Output of a DFT surrogate for materials that may not exist

## ZnIn2SnAs4(110) surface in I-42m
ML-r²SCAN+rVV10 results
IP: 5.12 eV